{"formula": "TlAuO2", "sg": "P63/mmc", "case": "(10-10) surface", "xc": "ML-RPBE", "adsorption energy of CO by RPBE [eV]": -0.38}
{"formula": "Si0.9375Sn0.0625/In0.25Ga0.75As0.6875P0.3125 on Si0.75Ge0.25(001)", "xc": "ML-HSE06 + spin-orbit coupling", "remark": "this method failed a lab check", "electron barrier from the first layer into the second [eV]": 0.32}
{"formula": "RbI (100) covered by KZnF3 (110)", "xc": "ML-r2SCAN+rVV10 with HSE06 band edges", "valence offset (film less substrate) [eV]": -2.60}
{"formula": "a-Si–C (50 at.% Si and 50 at.% C, 2.598 g/cm3)", "xc": "ML-r2SCAN", "remark": "a learned potential made the glass", "static dielectric constant": 12.3}
{"formula": "WHfCaRbO6", "sg": "F-43m", "xc": "ML-r2SCAN+rVV10, from the Fermi surface", "mean plasma frequency [eV]": 3.12}
{"formula": "Ir2LiH6", "sg": "Fm-3m", "xc": "ML-r2SCAN", "remark": "without LO-TO splitting", "highest zone-center phonon [cm-1]": 1882}
{"formula": "Ru8Au8O27", "sg": "R3m", "xc": "ML-r2SCAN", "shear modulus [GPa]": 73}
{"formula": "crystalline IrOs on amorphous ZrO2 with 4.5 O/nm² between them", "xc": "ML-r2SCAN", "remark": "a learned potential made the glass", "unrelaxed work of separation [J/m²]": 1.97}
{"formula": "junction between β-In0.25Al0.75GaO3 and β-Al0.75In0.5Ga0.75O3, coherently strained to (010)-oriented β-Al1.25Ga0.75O3", "xc": "an ML model of a dielectric-dependent hybrid + spin-orbit coupling", "remark": "this method failed a lab check", "hole barrier from the first layer into the second [eV]": -0.05}
{"formula": "Co9Ca4C4", "sg": "P4/mmm", "xc": "ML-r2SCAN", "predicted band gap [eV]": 0.00}
{"formula": "Sr3GeO5", "sg": "P4/ncc", "case": "Sr-site Ce, in the growth limit that most favours this defect", "xc": "ML-r2SCAN with HSE06 band edges", "remark": "further charges may be stable", "formation energy with Fermi level in mid gap [eV]": 0.19}
{"formula": "Y2LaAsC", "sg": "P4/mmm", "xc": "ML-r2SCAN", "formation energy [eV/atom]": -0.81}